Rough figures, taken from calculations and perturbed at random.

For a complex of a zinc-site vacancy and oxygen-site fluorine in zinc monoxide (ZnO), we find the approximate r2SCAN energy of the lowest-lying structure found with net charge -1 and pair distance 3.79 Å, referenced to the closest pair to be 0.83 eV.
For the pair binding energy (isolated defects minus complex) for Fermi energy at the conduction band edge of Fe on Ga's site next to Mg on Ga's site in wurtzite GaN (P63mc), approximate HSE06 yields about -0.6 eV.
Based on approximate HSE06 + SOC, the barrier height for holes going from the first layer to the second layer for GaAs/GaAs0.375P0.625 on In0.3125Al0.6875P(110) is estimated at about 0.3 eV.
According to approximate HSE06, the (0/1−) defect level below the bottom of the conduction band for a vacancy of As next to a vacancy of B in cubic BAs (F-43m) (remark: v_As–v_B(-1) can rearrange into a lower defect; v_As–v_B can rearrange into a lower defect) equals 0.92 eV.
The approximate HSE06 value of the barrier to migration along the (0 0 1) plane for interstitial cobalt (Co_i) diffusion in hexagonal tungsten(IV) selenide (WSe2) (P63/mmc, bulk 2H, charge state +1, unpaired electrons: 2) is about 0.87 eV.
According to approximate r2SCAN+rVV10 with HSE06 band edges, the barrier height for holes going from the film to the substrate for the cubic In2O3(110)/ferroelectric orthorhombic ZrO2(110) heterojunction equals -0.75 eV.
For O substituting for As at the AlAs/GaAs(001) heterointerface (1.56×10¹⁴ per cm²) (remark: a nearly equal site gives another shift), approximate r2SCAN gives the band offset shift (AlAs − GaAs) as about 0.0 eV.
At the approximate HSE06 + SOC level, the E_seg relative to the bulk for As replacing Ge at site 4 of an amorphous Ti0.62(Si,Ge)0.38 film in contact with Si0.5Ge0.5 (sample 1, coordination: 4 Ti, 1 Ge, 2 Si) is about -1.3 eV.
The value we adopt for the approximate r2SCAN with HSE06 band edges E_c − E_F at the interface of the W–N-terminated diamond(001) interface (remark: this method failed its lab check) is 3.23 eV.
